## Ti2Pd3/InGaP2(001) interface
ML-r2SCAN with HSE06 band edges results
remark: this method failed a lab check
n-type barrier height: 0.78 eV

## LiAsTeO6 in P312, No. 149
ML-r2SCAN results
bulk elastic modulus: 81 GPa

## BiRbClF3 in Pbca, No. 61
ML-r2SCAN+U results
effective mass of holes: 6.8 m₀

## amorphous germanium-silicon-tellurium (24 at.% Ge, 23 at.% Si and 53 at.% Te)
ML-HSE06 results
remark: a learned potential made the glass
predicted band gap excluding tail states: 1.48 eV